Estimated by a model fitted to DFT

wurtzite ZnO, C on O's site next to N on O's site by ML-HSE06 (remark: shallow levels aren't counted) -> +3/+1 ionization level above the VBM 1.24 eV
α-Al2O3, complex of Br replacing an O atom and Zr substituting for Al by ML-HSE06 -> fixed-charge binding energy (q = -2) 1.29 eV
4H-SiC, V_C-F_i complex by ML-predicted HSE06 -> neutral-state association energy 4.31 eV
Hf0.5Zr0.5O2 in hafnia's polar orthorhombic form, with Hf and Zr in alternate (001) planes, Fe_i interstitial beside Si at a Zr site by ML-HSE06 (remark: shallow levels aren't counted) -> transition level above valence band (+1/0) 3.78 eV